Rough figures, taken from calculations and perturbed at random.

In the approximate r2SCAN description of a gallium–nitrogen divacancy in wurtzite gallium nitride (P6<sub>3</sub>mc, hexagonal), the association energy (positive means attraction) for V<sub>Ga</sub><sup>•</sup> + V<sub>N</sub><sup>••</sup> → (V<sub>Ga</sub>-V<sub>N</sub>)<sup>•••</sup> is 1.5 eV.
With the approximate HSE06 functional, the association energy (positive means attraction) for E<sub>F</sub> = E<sub>v</sub> + E<sub>g</sub>/2 for iron replacing gallium adjacent to zirconium replacing gallium in monoclinic gallium oxide works out to 0.0 eV.
This section concerns aluminum replacing titanium adjacent to a strontium vacancy in tetragonal strontium titanate (I4/mcm, tetragonal) (remark: sensitive to the host's soft mode; the perfect host can distort, which the reference lacks), whose association energy (positive means attraction) for Al<sub>Ti</sub>′ + V<sub>Sr</sub>′′ → (Al<sub>Ti</sub>-V<sub>Sr</sub>)′′′ in approximate HSE06 is 0.51 eV.
What does approximate r2SCAN give for the association energy (positive means attraction) for Ga<sub>Si</sub>′ + C<sub>i</sub><sup>••</sup> → (Ga<sub>Si</sub>-C<sub>i</sub>)<sup>•</sup> of Ga on Si's site next to interstitial C in 4H-SiC (P63mc)? about 0.91 eV.
The association energy (positive means attraction) for B<sub>Si</sub><sup>×</sup> + V<sub>O</sub><sup>×</sup> → (B<sub>Si</sub>-V<sub>O</sub>)<sup>×</sup> obtained with approximate PBE0 for boron replacing silicon adjacent to an oxygen vacancy in sinoite (disilicon dinitride oxide) is 3.2 eV.
Evaluating the association energy (positive means attraction) for E<sub>F</sub> = E<sub>v</sub> + E<sub>g</sub>/2 for beryllium replacing aluminum adjacent to oxygen replacing arsenic in zinc blende aluminum arsenide (F-43m, cubic) with approximate HSE06 gives about 0.8 eV.
Approximate HSE06 association energy (positive means attraction) for E<sub>F</sub> = E<sub>v</sub> + E<sub>g</sub>/2 for oxygen replacing nitrogen adjacent to sulfur replacing nitrogen in w-aluminum nitride: -0.51 eV.
For the association energy (positive means attraction) for n-type limit, E<sub>F</sub> = E<sub>c</sub> of zirconium replacing hafnium adjacent to a copper interstitial defect in monoclinic hafnium oxide (P2<sub>1</sub>/c, monoclinic), approximate HSE06 yields about 0.40 eV.
We consider magnesium replacing aluminum adjacent to an oxygen vacancy in corundum (alumina), for which the approximate HSE06 association energy (positive means attraction) for Mg<sub>Al</sub>′ + V<sub>O</sub><sup>×</sup> → (Mg<sub>Al</sub>-V<sub>O</sub>)′ is about -0.16 eV.
Our approximate HSE06 estimate of the association energy (positive means attraction) for N<sub>O</sub><sup>•••••</sup> + Si<sub>Hf</sub><sup>•</sup> + h⁺ → (N<sub>O</sub>-Si<sub>Hf</sub>)<sup>•••••••</sup> for nitrogen replacing oxygen adjacent to silicon replacing hafnium in HfZrO<sub>4</sub> (HZO) (Pc, monoclinic, an ordered alloy) (remark: N_O–Si_Hf(+7) may not be converged; the host may rearrange around N_O(+5); N_O(+5) may not be converged) is 3.25 eV.
This section concerns aluminum replacing zinc adjacent to copper replacing zinc in B4 zinc oxide, whose association energy (positive means attraction) for Al<sub>Zn</sub><sup>•</sup> + Cu<sub>Zn</sub><sup>×</sup> → (Al<sub>Zn</sub>-Cu<sub>Zn</sub>)<sup>•</sup> in approximate HSE06 is 0.37 eV.
Property: association energy (positive means attraction) for Mg<sub>Ga</sub>′ + Si<sub>As</sub>′ + 2 h⁺ → (Mg<sub>Ga</sub>-Si<sub>As</sub>)<sup>×</sup>; system: magnesium replacing gallium adjacent to silicon replacing arsenic in ZB gallium arsenide; approximate HSE06 value: about 0.01 eV.
For the association energy (positive means attraction) for Sb<sub>Ge</sub><sup>•</sup> + V<sub>Ge</sub><sup>×</sup> → (Sb<sub>Ge</sub>-V<sub>Ge</sub>)<sup>•</sup> for antimony replacing germanium adjacent to a germanium vacancy in rutile germanium dioxide (P4<sub>2</sub>/mnm, tetragonal) (remark: the host may rearrange around Sb_Ge–v_Ge(+1); v_Ge(0) can rearrange into a lower defect; the host may rearrange around v_Ge(0); v_Ge can rearrange into a lower defect), the approximate PBE0 value is 0.64 eV.
The approximate r2SCAN data give the association energy (positive means attraction) for W<sub>Hf</sub>′′′ + V<sub>Zr</sub>′′′′ → (W<sub>Hf</sub>-V<sub>Zr</sub>)′′′′′′′ for tungsten replacing hafnium adjacent to a zirconium vacancy in HfZrO<sub>4</sub> (HZO) (Pc, monoclinic, an ordered alloy) (remark: some electrons of W_Hf–v_Zr(-7) may be the host's own; W_Hf–v_Zr(-7) may not be converged; some electrons of W_Hf(-3) may be the host's own; v_Zr can rearrange into a lower defect; a level of W_Hf–v_Zr may be missing) as -1.29 eV.
Result for carbon replacing oxygen adjacent to sulfur replacing oxygen in monoclinic hafnium oxide (remark: the host may rearrange around C_O–S_O(+8); C_O–S_O(+8) may not be converged; the host may rearrange around C_O(+6); C_O(+6) may not be converged; a level of C_O–S_O may be missing), approximate PBE0 level, association energy (positive means attraction) for C<sub>O</sub><sup>••••••</sup> + S<sub>O</sub><sup>••</sup> → (C<sub>O</sub>-S<sub>O</sub>)<sup>••••••••</sup>: -1.30 eV.
In the approximate HSE06 description of fluorine replacing oxygen adjacent to gallium replacing aluminum in corundum (alumina), the association energy (positive means attraction) for E<sub>F</sub> = E<sub>v</sub> + E<sub>g</sub>/2 is about 0.07 eV.
The association energy (positive means attraction) for B<sub>C</sub><sup>×</sup> + B<sub>Si</sub><sup>×</sup> → (B<sub>C</sub>-B<sub>Si</sub>)<sup>×</sup> that approximate HSE06 assigns to boron replacing carbon adjacent to boron replacing silicon in β-silicon carbide is about 1.55 eV.
The association energy (positive means attraction) for n-type limit, E<sub>F</sub> = E<sub>c</sub> for aluminum replacing titanium adjacent to an oxygen vacancy in antiferrodistortive strontium titanate (remark: sensitive to the host's soft mode; the perfect host can distort, which the reference lacks), according to approximate HSE06, is 0.0 eV.
